Estimates for ideal, clean interfaces

Ag(110) [Fm$\bar{3}$m]/Fe$_3$Al(100) [Fm$\bar{3}$m] | ML-predicted r²SCAN+rVV10 | work of separation 2.65 J/m²